Surrogate-model predictions (not first-principles results).

## Pd7AsP2 (I4/mmm), (101) surface
ML-r2SCAN meta-GGA results
γ_surf: 0.98 J/m²